According to ML-r²SCAN+rVV10, the CuZn(110)–1L-Sb2Te3 interface has a unrelaxed work of separation of 0.82 J/m².
At the ML-r²SCAN+rVV10 level, monolayer SnS2 on TiS2 shows a unrelaxed work of separation of 0.23 J/m².
At the ML-r²SCAN+rVV10 level, monolayer PbI2 on Ti(0001) shows a unrelaxed work of separation of 3.08 J/m².
According to ML-r²SCAN+rVV10, the Sb(01-12)–1L-PtTe2 interface has a unrelaxed work of separation of 0.41 J/m².
At the ML-r²SCAN+rVV10 level, the In(101)–1L-PtTe2 interface shows a unrelaxed work of separation of 0.57 J/m².
According to ML-r²SCAN+rVV10, monolayer GeS on Ag(100) has a unrelaxed work of separation of 0.82 J/m².
At the ML-r²SCAN+rVV10 level, the RuAl(110)–1L-BiOI interface shows a unrelaxed work of separation of 0.70 J/m².
At the ML-r²SCAN+rVV10 level, the Pb(100)–1L-arsenene interface shows a unrelaxed work of separation of 0.35 J/m².
At the ML-r²SCAN+rVV10 level, the Ru(10-11)–1L-WS2 interface shows a unrelaxed work of separation of 1.58 J/m².
At the ML-r²SCAN+rVV10 level, the NiSi2(111)–1L-h-BN interface shows a unrelaxed work of separation of 0.28 J/m².
At the ML-r²SCAN+rVV10 level, monolayer SnSe on Sn(101) shows a unrelaxed work of separation of 0.54 J/m².
According to ML-r²SCAN+rVV10, the Ru(10-10)–1L-BiOCl interface has a unrelaxed work of separation of 0.71 J/m².
At the ML-r²SCAN+rVV10 level, monolayer MoSi2N4 on HfN(100) shows a unrelaxed work of separation of 0.83 J/m².
At the ML-r²SCAN+rVV10 level, monolayer SnO on In(101) shows a unrelaxed work of separation of 0.37 J/m².
At the ML-r²SCAN+rVV10 level, the PdTe2–1L-HfS2 interface shows a unrelaxed work of separation of 0.24 J/m².
At the ML-r²SCAN+rVV10 level, monolayer SnSe on Pb(111) shows a unrelaxed work of separation of 0.51 J/m².